Machine-learning estimates for possibly hypothetical materials (not calculations):

| formula | functional | remark | ideal work of separation [J/m^2] |
|---|---|---|---|
| I4/mmm Rb2HgO2(101) on P-3m1 CaCd2Sb2(0001) | ML-r2SCAN+rVV10 | this method failed a lab check | 0.52 |
| P3_121 GeO2 (10-10)/Fm-3m CaF2 (111) interface | ML-r2SCAN+rVV10 | this method failed a lab check | 1.29 |
| P4/nmm ZrSiS(001) on F-43m ZnTe(110) | ML-r2SCAN+rVV10 | this method failed a lab check | 0.20 |
| Pcca BiGaO3 (001)/P-43m Cu3VS4 (100) interface | ML-r2SCAN+rVV10 | this method failed a lab check | 0.72 |
| Fm-3m MgSe (100)/Fm-3m Mg2Si (110) interface, lattice match 2 | ML-r2SCAN+rVV10 | this method failed a lab check | 0.65 |
| R-3m Ti5Al2C3 (0001)/I-42d AgAlSe2 (110) interface | ML-r2SCAN+rVV10 | this method failed a lab check | 2.71 |
| Cmcm Hf3AlN (001)/Amm2 BaTiO3 (100) interface, lattice match 3 | ML-r2SCAN+rVV10 | this method failed a lab check | 2.68 |
| Fdd2 Sr3As4 (110)/R-3c LaAlO3 (01-12) interface | ML-r2SCAN+rVV10 | this method failed a lab check | 1.33 |
| P4_2/nmc ZrO2 (001)/I4/mmm Sr3Ti2O7 (001) interface | ML-r2SCAN+rVV10 | this method failed a lab check | 1.02 |
| P4mm BaTiO3 (110)/P2_1/m TiS3 (001) interface | ML-r2SCAN+rVV10 | this method failed a lab check | 0.36 |
| R-3 CrI3(0001) on R-3m RbYS2(10-14) | ML-r2SCAN+rVV10 | this method failed a lab check | 0.25 |
| P-4m2 HgCdTe2 (100) [zincblende (110)]/Pa-3 MgSe2 (100) interface | ML-r2SCAN+rVV10 | this method failed a lab check | 0.34 |